Crystal  Symmetry  System  Method  Remark  Result
LaGdCuTiO6  P2_1  -  ML-r2SCAN+U  -  estimated band gap 1.77 eV
ZnV3O8  Cm  -  ML-HSE06 hybrid DFT  -  estimated band gap 1.68 eV
La6WO12  R-3  native W interstitial, at the defect's most favorable μ limit  ML-r2SCAN with HSE06 band edges  further charges may be stable  formation energy with Fermi level in mid gap 0.03 eV
MnCoNiZn  F-43m  -  ML-r2SCAN meta-GGA  -  plasma frequency 4.73 eV